# Properties predicted by machine learning (not first-principles results)

Within ML-HSEsol, Sr6Si3S8O4 (Pc, No. 7) (remark: without LO-TO splitting) is found to have a highest phonon wavenumber at q = 0 (without LO–TO splitting) of 937 cm-1.
Within ML-r²SCAN, NaNbSi2O6 (C2/c, No. 15) is found to have a modulus of rigidity (G) of 61 GPa.
ScAl2F9 (P321, No. 150) (at T = 300 K) was studied in ML-r²SCAN, where its isotopically pure κph equals 5.2 W/m·K.
bilayer TaTe4I was studied in ML-r2SCAN+rVV10 (remark: this method failed a lab check), where its reversible work of separation per unit interface area equals 0.289 J m⁻².
Mg vacancy in Mg6HfO8 (Fm-3m) was studied in an ML model of the study of a defect (r2SCAN, against HSE06's band edges, with one trapped carrier's self-interaction removed) (remark: further charges may be stable), where its defect formation energy at mid-gap under the most favorable growth conditions equals 0.43 eV.
Within ML-r2SCAN+U+rVV10, In3Ni5Ag7F33 (P21/c, No. 14) is found to have a modulus of rigidity (G) of 26.0 GPa.
Within ML-r²SCAN, Mg6Si2IrPt3 (Cm, No. 8) is found to have a bulk modulus B of 109 GPa.
Within ML-HSE06, Na3Ca2TcO6 (C2/m, No. 12) is found to have an estimated band gap of 1.57 eV.
Within ML-r²SCAN, Pt with Re in solid solution (650 K) is found to have a free energy of grain boundary segregation of 0.00 eV.
Cs12Na7Br19 (Aea2, No. 41) was studied in ML-r2SCAN+rVV10, where its bulk modulus B equals 15.3 GPa.
iron telluride(10-11) (R3m, No. 160) was studied in ML-r2SCAN+D4, where its specific surface energy equals 0.36 J m⁻².
Within ML-r2SCAN+rVV10 with HSE06 band edges, the BeS (100)/cubic CdS (100) heterointerface is found to have a band offset VBM(BeS) − VBM(CdS) of -0.10 eV.